Within ML-r2SCAN, Au4 In2 La3 Y1 (P6̄m2, No. 187) is found to have an average speed of sound of 1.74 km/s.